Estimated by a model fitted to DFT

ML-predicted HSE06 gives Ti at a Si site paired with a C_i interstitial in 4H-SiC a complex binding energy, Ti_Si(0) + C_i(-1) → Ti_Si–C_i(-1) of 1.48 eV.
ML-estimated HSE06 gives the Ca_Hf substitutional defect and a single Ca atom replacing Hf side by side in m-HfO2 a complex binding energy, Ca_Hf(-2) + Ca_Hf(0) → Ca_Hf–Ca_Hf(-2) of 0.86 eV.
ML-estimated HSE06 predicts that the nearest-neighbour configuration of one C atom in place of a host N atom and the N_Ga substitutional defect in wurtzite GaN has an energy lowering upon pairing, C_N(-1) + N_Ga(0) → C_N–N_Ga(-1) of 1.39 eV.